Surrogate-model predictions

Within surrogate r2SCAN+rVV10, a film of CoPt(001) on Y2Ti2O7(100) (remark: this method failed a lab check: work of separation) is found to have a work of interfacial separation of 1.55 J m-2.
a film of CrB4(001) on Cr3C2(001) was studied in surrogate r2SCAN+rVV10, where its work of interfacial separation equals 4.92 J m-2.
a film of Ga2Se3(010) on rhombohedral LaAlO3(10-14) was studied in surrogate r2SCAN+rVV10, where its work of interfacial separation equals 0.84 J m-2.
a film of BaNb7O9(001) on PtGe2(110) was studied in surrogate r2SCAN+rVV10, where its work of interfacial separation equals 0.97 J m-2.
a film of Zr5Te4(100) on Mg2Si(111) was studied in surrogate r2SCAN+rVV10 (remark: this method failed a lab check: work of separation), where its work of interfacial separation equals 0.39 J m-2.
Within surrogate r2SCAN+rVV10, F-43m NiMnSb(100) on Im-3m Fe(110) is found to have a work of interfacial separation of 3.63 J m-2.
Within surrogate r2SCAN+rVV10, a film of Yb(111) on CaTe(100) (remark: this method failed a lab check: work of separation) is found to have a work of interfacial separation of 0.73 J m-2.
Within surrogate r2SCAN+rVV10, a film of MgS(100) on TcP3(100) is found to have a work of interfacial separation of 0.45 J m-2.